Machine-learning estimates for known or invented materials (not calculations):

We ran ML-r²SCAN on CaBa on amorphous ZrO2 (remark: a learned potential made the glass) and found that its W_sep (unrelaxed) is 3.1 J m⁻².